{"formula": "melt-quenched amorphous Sb43Se37Si20", "xc": "ML-r2SCAN+rVV10", "remark": "a learned potential made the glass", "E_form [eV atom⁻¹]": -0.10}
{"formula": "melt-quenched amorphous Bi43Ge34Sb23", "xc": "ML-r2SCAN+rVV10", "remark": "a learned potential made the glass", "E_form [eV atom⁻¹]": 0.13}
{"formula": "melt-quenched amorphous Al2O3-HfO2-BaO (32.5 mol% Al2O3 and 23.8 mol% BaO, balance HfO2)", "xc": "ML-r2SCAN+rVV10", "remark": "a learned potential made the glass", "E_form [eV atom⁻¹]": -3.44}
{"formula": "melt-quenched amorphous La0.76Al0.18Zr0.06O1.53", "xc": "ML-r2SCAN+rVV10", "remark": "a learned potential made the glass", "E_form [eV atom⁻¹]": -3.63}